Compound; Method; Interface dipole barrier [eV]
Pbca PdSe2(001) on F-43m HfPdSn(110); ML-r2SCAN+rVV10; 0.51
cubic AlAs(111)A covered by rhombohedral RbTbSe₂(0001); ML-r2SCAN+rVV10; -2.06
P63/mmc Ti(10-11) on Immm Sr2PdO3(001); ML-r2SCAN+rVV10; 1.73
cubic OsSi(100) covered by hexagonal GaN(101̄0); ML-r2SCAN+rVV10; -0.49
hexagonal AlN(0001)B covered by cubic CeO₂(111), coincidence cell 3; ML-r2SCAN+rVV10; -0.18
monoclinic CaGa₄O₇(110) covered by cubic Al(110); ML-r2SCAN+rVV10; 0.66
trigonal Ge₃N₄(101̄0) covered by monoclinic TaTe₂(201̄); ML-r2SCAN+rVV10; -0.17
SnSe(010) [Cmcm] covered by cubic Cu(111); ML-r2SCAN+rVV10; 0.94
monoclinic InNbO₄(110) covered by tetragonal ThOTe(001); ML-r2SCAN+rVV10; -0.26
trigonal ZrSe₂(0001) covered by orthorhombic SiS₂(100); ML-r2SCAN+rVV10; -0.11
I4/mmm TiAl3(101) on Cmcm KCuO2(010); ML-r2SCAN+rVV10; 2.21
cubic Ge(111) covered by trigonal Ta₂N(0001), coincidence cell 2; ML-r2SCAN+rVV10; 0.10
tetragonal BaHBr(001) covered by monoclinic PbTi₃O₇(101); ML-r2SCAN+rVV10; -0.20
orthorhombic BaAu₂P₄(011) covered by monoclinic Lu₂Si₂O₇(110); ML-r2SCAN+rVV10; -0.55
tetragonal ZnAl₂Te₄(001) covered by hexagonal HfB₂(101̄1), coincidence cell 2; ML-r2SCAN+rVV10; -0.35
Pm-3m Ba3SnO(100) on Fm-3m LiBr(100); ML-r2SCAN+rVV10; 0.35